Surrogate-model predictions (not simulated directly)

an ML model of a learned potential predicts that amorphous 39.4Sc$_2$O$_3$–42.5SiO$_2$–10.2Al$_2$O$_3$–7.9Y$_2$O$_3$ (mol%) has a density of 3.47 g/cm^3.
ML-r²SCAN predicts that a-Ge$_{38}$As$_{10}$S$_{24}$Te$_{28}$ (remark: a learned potential made the glass) has a static dielectric constant ε$_0$ of 18.2.
ML-r²SCAN predicts that Co$_3$RuN$_4$ (space group #215) has a modulus of rigidity of 58 GPa.
ML-HSE predicts that W$_4$O$_4$(PO$_4$)$_5$ (space group #9) has an estimated electronic band gap of 1.04 eV.
ML-r²SCAN predicts that NaLaCo$_2$Si$_8$ (space group #62) has an estimated electronic band gap of 0.00 eV.
ML-r2SCAN+rVV10 gives Ge$_3$H$_4$N$_4$ (space group #14) a CBM effective mass of 0.64 m₀.
ML-r²SCAN predicts that Y$_8$Li(CN$_2$)$_3$(N$_3$)$_3$ (space group #160) has a modulus of rigidity of 39.1 GPa.
ML-r2SCAN+rVV10 predicts that La2Au3GaSb4 (space group P-4m2) has a ħω_p of 4.04 eV.